Provenance: each value below was estimated by a machine-learned model emulating the named method, and none was calculated or measured. Some random noise has been added.

For the Ti2AlC/SiGe(001) interface with N at an interstitial site (remark: an idealized interface), the energy of segregation (dopant at the optimal interface site minus dopant in the semiconductor) expected from ML-estimated r2SCAN is -3.20 eV.
This section concerns the first-neighbour pair formed by Bi at a site normally held by Si and an interstitial H atom in silicon, whose pair binding energy (energy of the isolated neutral defects minus that of the neutral pair) in ML-estimated HSE06 is 0.29 eV.
In the case of the Pd(001)/delafossite-type PtCoO2(11-20) boundary decorated with 12.7 H atoms per square nanometre (remark: this method has passed no lab check, and failed one on pairs that react), the relaxed interfacial work of separation from ML-estimated r2SCAN+rVV10 is about 1.76 J/m².
Within the ML-estimated HSE06 approximation, the incremental binding energy (separate cluster and interstitial minus the combined complex, all neutral) for the complex formed when an interstitial B atom joins a vacancy with three B on neighbouring lattice sites in germanium takes the value 4.7 eV.
Within ML-estimated r2SCAN+rVV10, the relaxed work of separation for NiAl(110) on Si-ended FeSi-type CoSi(111) with O at a dose of 7.5e14 cm^-2 where the two meet (remark: this method has passed no lab check, and failed one on pairs that react) comes to 1.4 J/m2.
Evaluating the interface segregation energy (referenced to the dopant inside the semiconductor, negative if the best interface site attracts it) for a single As atom replacing Ge at the interface of Ge(001) with an overlayer of V5Si3 (remark: an idealized interface) with ML-estimated r2SCAN gives -1.66 eV.
For reference, the ML-estimated r2SCAN bulk-to-interface transfer energy (dopant energy at the best interface site minus that in the semiconductor) for interstitial S at the boundary between SiGe(001) and a film of CaGe (remark: an idealized interface) is -3.7 eV.
With the ML-estimated HSE06 functional, the pair stabilization energy (energy saved by combining two neutral defects into a neutral complex) for an extra Nb atom between lattice sites and N at an interstitial site on neighbouring sites in bulk hexagonal BN works out to 3.99 eV.
The short answer is that the ML-estimated HSE06 full dissociation energy (cost of separating the cluster into a vacancy and individual dopants, all neutral) for a cluster of one P and two Al substituted next to a vacancy in Ge is about 2.1 eV.
For Sn on the Si sublattice next to substitutional vanadium on the Si site in Si (Fd-3m) (remark: all defects neutral), ML-estimated HSE06 gives the binding energy as 0.6 eV.
In ML-estimated HSE06, the capture energy (drop in energy on adding one neutral interstitial to the neutral cluster) associated with a single Fe interstitial held at a dopant-vacancy complex of composition Ge2V in silicon is 3.57 eV.
Our ML-estimated HSE06 estimate of the pair dissociation energy (energy needed to split the neutral pair into isolated neutral defects) for a single Bi atom replacing Ge with the V_Ge defect as its nearest neighbour in SiGe is about 2.0 eV.
